* film of tetragonal tribarium silicate (110) on α-W (110): ML-r2SCAN+rVV10 (remark: this method failed a lab check) separation work 1.84 J/m2